Q: What does ML-r²SCAN+rVV10 with HSE06 band edges give for a Fm-3m SrO(100)/Fd-3m Ge(110) stack?
A: The valence band offset (SrO relative to Ge) is -2.6 eV.

Q: What does ML-r²SCAN+rVV10 with HSE06 band edges give for a Fm-3m Ag(100)/Amm2 KNbO3(010) stack (remark: this method failed a lab check)?
A: The φ_Bn is -0.1 eV.

Q: What does ML-r²SCAN+rVV10 give for the (110) surface of K3ErAs2S8 [C2/c] (from the bulk band edges) (remark: 4f levels left out)?
A: The ionization potential (IP) is 5.9 eV.

Q: What does ML-r²SCAN+rVV10 give for P63/mmc Co(0001) on F-43m CdS(110) (remark: this method failed a lab check)?
A: The interfacial work of separation is 1.5 J m⁻².